# Surrogate-model predictions for possibly hypothetical materials (not first-principles results)

| crystal | space group | case | theory | remark | result |
|---|---|---|---|---|---|
| LiV3B8 | P6/mmm, hexagonal | - | ML-r²SCAN | - | estimated bandgap 0.00 eV |
| Sc2(TeO3)3 | P21/c, monoclinic | (012) surface, from the bulk band edges | ML-HSE06 | - | ionization energy 7.22 eV |
| Ca2SBr2 | P-3m1, trigonal | - | ML-r²SCAN | - | G-modulus 10.0 GPa |
| Ti7ZnGa8Ir4 | P-3m1, trigonal | - | ML-r²SCAN | - | estimated bandgap 0.00 eV |
| Cs2S2O7 | C2/c, monoclinic | - | ML-r2SCAN and HSE06 | - | static dielectric constant κ 5.60 |
| HfSeW14 | P4/mmm, tetragonal | - | ML-r²SCAN | - | intraband plasma frequency 4.61 eV |
| Te30.1Ba4.9O65 glass | - | - | ML-r²SCAN | a learned potential made the glass | static dielectric constant 21.6 |
| HfV6In6GaPd3 | Immm, orthorhombic | - | ML-r²SCAN | - | intraband plasma frequency 1.86 eV |
| La2Pt2Cu15 | R-3m, rhombohedral | Cu–Pt antisite pair, charge: 0 | ML-r²SCAN | - | E_f (close antisite pair) 0.01 eV |
| K2CeCl6 | P-3m1, trigonal | (10-10) surface, from the bulk band edges | ML-HSE06 | - | ionization energy 7.58 eV |
| ordered Ga0.25Al0.75N | Cm, monoclinic | - | ML-HSE06 | - | electronic dielectric constant 4.37 |
| Zr11.6Ta11.3Si8.5O68.6 glass | - | - | ML-r2SCAN with HSE06's shift | a learned potential made the glass; this method failed a lab check | estimated Tauc gap 5.02 eV |